Machine-learning estimates (not first-principles results).

ML-r2SCAN+rVV10 predicts that tetragonal RbSiPuTe₃ (P4mm) has a net spin moment of 0.061 Bohr magnetons per atom.

ML-r2SCAN meta-GGA predicts that Ti3VGe2C2 (P3m1) has a net spin moment of 0.001 Bohr magnetons per atom.